Provenance: each value below was estimated by a machine-learned model emulating the named method, and none was calculated or measured. Some random noise has been added.

Here the defect-defect binding energy for a single Si atom replacing As next to the Ag_i defect in zinc-blende GaAs (remark: all defects neutral) is given by surrogate HSE06 as 1.09 eV.
The surrogate HSE06 pair stabilization energy (energy saved by combining two neutral defects into a neutral complex) for vanadium on the Si sublattice next to H substituting for N in Si3N4 (P63/m) is 3.91 eV.
Method: surrogate HSE06; property: complex binding energy (sum of the two neutral formation energies minus that of the neutral pair); structure: a vacancy on the O sublattice with the Sb-on-Mg substitution as its nearest neighbour in MgO; value: 2.4 eV.
System: a single C interstitial immediately neighbouring La occupying one Zn site in ZnO; functional: surrogate HSE06; neutral complex binding energy: about 1.2 eV.
In this work, the binding energy for one B atom in place of a host C atom as a nearest neighbour of an extra Pt atom between lattice sites in diamond (remark: all defects neutral) at the surrogate HSE06 level is about 6.4 eV.
